The numbers that follow are not calculations or measurements: all are machine-learned estimates of what the specified method would give. Some random noise has been added.

Using ML-estimated HSE, we find that the E_bind (positive = bound) for neutral defects for Au on Ge's site next to S on Si's site in zinc-blende SiGe (F-43m, an ordered alloy) is 2.16 eV.
For the interfacial work of separation (both surfaces relaxed, impurity retained by the one that binds it more strongly) of the lead(111)-on-V-terminated vanadium aluminum carbide (0001) (211 MAX type) interface carrying a sheet density of 8.6e14 F atoms per cm² (remark: not checked against measurements), ML-estimated r²SCAN yields about 0.75 J m⁻².
The value we adopt for the ML-estimated r²SCAN segregation energy per atom (most stable interface position minus a position inside the semiconductor) of one Mn atom in an interstitial position at the silicon(110) face beneath a layer of vanadium nitride (rock salt) (remark: an idealized interface) is -1.3 eV.
ML-estimated HSE complex binding energy (isolated defects minus complex) for neutral pair from neutral constituents for a complex of a Cd atom occupying a Ca lattice site and a Ta interstitial defect in cubic CaF2: 1.4 eV.
We report the ML-estimated r²SCAN work of separation (relaxed separated slabs minus the joined interface, per unit area, with the impurity on its preferred side) for ruthenium(0001)/magnesium oxide (110) (rock salt type) with 7.2e14 atoms/cm² of Zr between film and substrate (remark: not checked against measurements) as 2.7 J m⁻².
Going by ML-estimated r²SCAN, the work of separation (relaxed separated slabs minus the joined interface, per unit area, with the impurity on its preferred side) for palladium silicide (0001) (Fe2P type) coated with thallium(0001), with S at a dose of 4.8e14 cm^-2 at the boundary (remark: not checked against measurements) should be 0.8 J m⁻².
In the case of an interstitial Cr atom at the junction of Pt3Sn (relaxed from COD 1523555) and silicon(100) (remark: an idealized interface), the segregation energy (dopant energy at the best interface site minus that inside the semiconductor) from ML-estimated r²SCAN is -1.5 eV.
For a system consisting of cobalt(0001) deposited over Cl impurities at 1.2e15 cm⁻² on hafnium oxide (111) (baddeleyite structure) (remark: this method failed a lab check: a work of adhesion's change between two substrates), the ML-estimated r2SCAN+rVV10 work of adhesion (energy per area to part the interface into relaxed surfaces, leaving the impurity where the energy is lower) is 0.57 J m⁻².
According to ML-estimated r²SCAN, the relaxed separation work for nickel(111) on hafnium silicate (100) (zircon type) with N impurities at 7.7e14 cm⁻² between them (remark: not checked against measurements) equals 0.6 J m⁻².
For the barium(110)/molybdenum monocarbide (10-10) (tungsten carbide type) interface with Al at an areal density of 11.3 nm^-2 (remark: this method has passed no lab check, and failed one on pairs that react), the relaxed separation work (lower of the values for leaving the impurity on the film or on the substrate) expected from ML-estimated r2SCAN+rVV10 is about 1.9 J m⁻².
For the magnesium–palladium complex (Mg$_{Si}$–Pd$_{Si}$) in zincblende SiGe (F$\bar{4}$3m, modeled as an ordered alloy), the ML-estimated HSE E$_{b}$ for neutral pair from neutral constituents (> 0 is attractive) is about -0.2 eV.
The relaxed separation work for the molybdenum(110)/lanthanum aluminate (10-14) (rhombohedral perovskite type) junction incorporating an amount of B equivalent to 0.83 ML (remark: not checked against measurements), according to ML-estimated r²SCAN, is 1.4 J m⁻².
What does ML-estimated r2SCAN+rVV10 give for the separation energy per unit area (after relaxation, impurity kept on the side that minimizes the energy) of a layer of zinc(0001) on a substrate of molybdenum disilicide (110) (molybdenum disilicide type) with N impurities at 1.1e15 cm⁻² sandwiched between them (remark: this method has passed no lab check, and failed one on pairs that react)? 1.4 J m⁻².
